Output of a DFT surrogate for known or invented materials (not simulated directly):

ML-r2SCAN+U gives MnO7P2Rb (P21/c, No. 14) a saturation magnetization of 0.26 T.
ML-r2SCAN+U shifted to the HSE06 gap gives CaCl2O2U (P4mm, No. 99) an ideal PCE at 0.5 μm absorber thickness (direct transitions only) of 3 %.
ML-r2SCAN meta-GGA predicts that the yttrium cobalt palladium boride Y2Co2PdB6 (Cmmm, No. 65) has an imaginary part of the dielectric constant due to interband transitions at 1 eV of 33.
ML-r2SCAN meta-GGA predicts that In7Po4 (Pnma, No. 62) has a smallest principal Drude plasma energy ħω_p of 1.5 eV.
ML-r2SCAN meta-GGA predicts that intermetallic Y2Pd4Zn3Ga (P-4m2, No. 115) has a total DOS at the Fermi energy of 0.49 per eV per atom.
ML-r2SCAN meta-GGA predicts that the barium nickel silicide BaNiSi4 (C2/m, No. 12) has a colour parameter L* of 78.
ML-r2SCAN+rVV10 predicts that KYSe2 (R-3m) has an elastic tensor component C12 of 22 GPa.
ML-HSE06 + SOC gives In0.125Al0.125Ga0.75As/Ga0.75Al0.25As, pseudomorphic on GaAs(001) an estimated Eg(In0.125Al0.125Ga0.75As) of 1.3 eV.
ML-r2SCAN meta-GGA gives Al2Ga2O8ScTl (R32, No. 155) a ρ of 5.0 g/cm^3.
ML-r2SCAN meta-GGA predicts that the barium vanadium nitride Ba2VN3 (C2/c, No. 15) has a vibrational free energy at 200 K of 40 meV/atom.
ML-r2SCAN+rVV10 with HSE06 band edges gives Li2O (111) (Fm-3m) on Y3TaO7 (100) (C2221) a barrier height for electrons going from Y3TaO7 to Li2O of 1.8 eV.
ML-r2SCAN+rVV10 predicts that Cs2MgGeTe4 (Fddd) has an estimated band gap in the presence of spin-orbit coupling of 1.1 eV.
ML-r2SCAN meta-GGA predicts that Sr2TmTaO6 (Imm2) has a ρ of 7.3 g/cm^3.
ML-r2SCAN meta-GGA gives the niobium zinc germanide Nb2Zn3Ge (R-3m, No. 166) an abs. cross section per particle volume (small sphere in water, 700–1350 nm) of 4.3 μm²/μm³.
ML-r2SCAN meta-GGA gives intermetallic HfGa5Zn2 (I4/mmm, No. 139) an elastic tensor component C44 of 36 GPa.
ML-r2SCAN meta-GGA predicts that intermetallic Pd4Rh2AgAu (R-3m, No. 166) has an estimated band gap in the presence of spin-orbit coupling of 0.0 eV.